Q: What does ML-HSE06+SOC give for the interface of Al$_x$Ga$_{1-x}$As (x = 0.125) with Si$_{0.8125}$Ge$_{0.0625}$Sn$_{0.125}$, (001) orientation, at the in-plane lattice constant of GaAs (remark: this method failed a lab check)?
A: The CBO (Si$_{0.8125}$Ge$_{0.0625}$Sn$_{0.125}$ relative to Al$_{0.125}$Ga$_{0.875}$As) is -0.4 eV.